cubic LaAlO3(110) with a tetragonal Ba2SnO4(001) overlayer was studied in ML-r2SCAN+rVV10, where its interface dipole equals -1.13 eV.
C5H6Br2Cl2O2 (space group Pnma) was studied in ML-r2SCAN + SOC, where its CB spin splitting equals 0.0 meV.
Within ML-r2SCAN + SOC, Cs2CrO4 (space group Cmcm) is found to have a hole-band spin splitting of 0.00 meV.
Within ML-r2SCAN meta-GGA, TiPb2 (space group Pnma) is found to have an imaginary dielectric function ε2 (interband only) at 1.5 eV of 31.3.